film of Zr$_{0.6}$Ta$_{0.4}$O$_{2.2}$ on 4H-SiC by ML-r²SCAN with hybrid band edges (remark: a learned potential made the glass; this method failed a lab check) -> electron barrier 0.31 eV
film of AlNdO$_{3}$ on SiGe$_{3}$ by ML-r²SCAN with hybrid band edges (remark: a learned potential made the glass; this method failed a lab check; 4f levels left out) -> electron barrier 2.59 eV
film of Y$_{0.6}$Lu$_{0.4}$O$_{1.5}$ on 4H-SiC by ML-r²SCAN with hybrid band edges (remark: a learned potential made the glass; this method failed a lab check) -> electron barrier -0.11 eV
film of Ta$_{0.9}$Nb$_{0.1}$O$_{2.5}$ on single-layer WSe$_{2}$ by ML-r²SCAN with hybrid band edges (remark: a learned potential made the glass; this method failed a lab check) -> electron barrier 0.10 eV
film of Y$_{0.7}$Ga$_{0.3}$O$_{1.5}$ on GaN by ML-r²SCAN with hybrid band edges (remark: a learned potential made the glass; this method failed a lab check) -> electron barrier 1.18 eV
film of Ge$_{0.6}$Al$_{0.4}$O$_{1.8}$ on Ge by ML-r²SCAN with hybrid band edges (remark: a learned potential made the glass; this method failed a lab check) -> electron barrier 1.77 eV
film of Y$_{0.6}$La$_{0.4}$O$_{1.5}$ on Si by ML-r²SCAN with hybrid band edges (remark: a learned potential made the glass; this method failed a lab check) -> electron barrier 1.72 eV
film of GaYO$_{3}$ on InAs by ML-r²SCAN with hybrid band edges (remark: a learned potential made the glass; this method failed a lab check) -> electron barrier 2.44 eV
amorphous Pr0.6Sc0.4O1.5 on GaN by ML-r²SCAN with hybrid band edges (remark: a learned potential made the glass; this method failed a lab check; 4f levels left out) -> electron barrier 1.59 eV
film of Y$_{0.9}$Ge$_{0.1}$O$_{1.55}$ on GaN by ML-r²SCAN with hybrid band edges (remark: a learned potential made the glass; this method failed a lab check) -> electron barrier 1.42 eV
film of Ti$_{0.7}$Ho$_{0.3}$O$_{1.85}$ on GaN by ML-r²SCAN with hybrid band edges (remark: a learned potential made the glass; this method failed a lab check; 4f levels left out) -> electron barrier 0.82 eV
film of Zn$_{0.8}$La$_{0.2}$O$_{1.1}$ on single-layer WSe$_{2}$ by ML-r²SCAN with hybrid band edges (remark: a learned potential made the glass; this method failed a lab check) -> electron barrier 0.66 eV
film of Ga$_{0.7}$Ti$_{0.3}$O$_{1.65}$ on In$_{2}$AsP by ML-r²SCAN with hybrid band edges (remark: a learned potential made the glass; this method failed a lab check) -> electron barrier 1.84 eV
amorphous Zr0.8La0.2O1.1 on GaN by ML-r²SCAN with hybrid band edges (remark: a learned potential made the glass; this method failed a lab check) -> electron barrier 1.17 eV
film of ScO$_{0.91}$N$_{0.39}$ on Si by ML-r²SCAN with hybrid band edges (remark: a learned potential made the glass; this method failed a lab check) -> electron barrier 1.10 eV
film of Ba$_{0.9}$Al$_{0.1}$O$_{1.05}$ on 3C-SiC by ML-r²SCAN with hybrid band edges (remark: a learned potential made the glass; this method failed a lab check) -> electron barrier 1.72 eV